Machine-learning estimates, not calculations

zircon (ZrSiO₄), Zr vacancy adjacent to Si-site Mg (V_Zr–Mg_Si) / ML-HSE06 (remark: shallow levels aren't counted) / E(+/0) - E_VBM 0.89 eV
AlN, Cr at an interstitial site adjacent to N-site Te (Crᵢ–Te_N) / ML-HSE06 / pair binding energy (Te_N⁰ + Crᵢ⁰ ⇌ (Te_N-Crᵢ)⁰, energy cost of separating the pair) 1.21 eV
MgO, Mg vacancy adjacent to Mg-site Zr (V_Mg–Zr_Mg) / ML-estimated HSE06 / pair binding energy (Zr_Mg²⁺ + V_Mg⁻ ⇌ (Zr_Mg-V_Mg)⁺, energy cost of separating the pair) 1.36 eV
Al₂O₃ (R3̄c), Cr diffusing interstitially, corundum, neutral / ML-estimated HSE06 / migration barrier 3.15 eV